orthorhombic Ag4Mg4Sr3 in Immm, no. 71
functional: ML-DFT-r2SCAN
lowest unscreened intraband plasma energy over electric-field directions: 3.6 eV

orthorhombic Ga3Mg20La21Ba2 in Immm, no. 71
functional: ML-DFT-r2SCAN
lowest unscreened intraband plasma energy over electric-field directions: 1.5 eV

orthorhombic Ru2Cu2Cr5Nb2Hf9 in Pbam, no. 55
functional: ML-DFT-r2SCAN
lowest unscreened intraband plasma energy over electric-field directions: 1.8 eV

tetragonal In3Pd12As in P4/mmm, no. 123
functional: ML-DFT-r2SCAN
lowest unscreened intraband plasma energy over electric-field directions: 3.0 eV

orthorhombic HfTa2P in Cmcm, no. 63
functional: ML-DFT-r2SCAN
lowest unscreened intraband plasma energy over electric-field directions: 3.5 eV

orthorhombic PdNi2As in Cmcm, no. 63
functional: ML-DFT-r2SCAN
lowest unscreened intraband plasma energy over electric-field directions: 3.8 eV

monoclinic Ni3Bi2Sc6S in C2/m, no. 12
functional: ML-r²SCAN+rVV10
lowest unscreened intraband plasma energy over electric-field directions: 1.6 eV

La8Ge3PSe4 in Pm
functional: ML-r²SCAN+rVV10
lowest unscreened intraband plasma energy over electric-field directions: 2.5 eV

MgPd5Al4 in P4/mmm
functional: ML-DFT-r2SCAN
lowest unscreened intraband plasma energy over electric-field directions: 6.8 eV

tetragonal Sr4RuAu3Ba2 in P-4m2, no. 115
functional: ML-r²SCAN+rVV10
lowest unscreened intraband plasma energy over electric-field directions: 1.8 eV

Cs3Na2CuF9 in P-3m1
functional: ML-DFT-r2SCAN
lowest unscreened intraband plasma energy over electric-field directions: 0.3 eV

BaPdIn2Ge in I4mm
functional: ML-DFT-r2SCAN
lowest unscreened intraband plasma energy over electric-field directions: 4.5 eV

orthorhombic Ti2Ni6SbPdPt6 in Cmmm, no. 65
functional: ML-DFT-r2SCAN
lowest unscreened intraband plasma energy over electric-field directions: 2.5 eV

NbNiGa in Imma
functional: ML-DFT-r2SCAN
lowest unscreened intraband plasma energy over electric-field directions: 3.2 eV

tetragonal Pt4La2TeAs3 in P-4m2, no. 115
functional: ML-DFT-r2SCAN
lowest unscreened intraband plasma energy over electric-field directions: 2.4 eV

Al5Cr4Ir2Pt5 in Pbam
functional: ML-DFT-r2SCAN
lowest unscreened intraband plasma energy over electric-field directions: 1.9 eV